Estimated by a model fitted to DFT

cubic VRh₃(100) on top of tetragonal FePt(101) | estimated r2SCAN+rVV10 | work of separation: 4.72 J/m²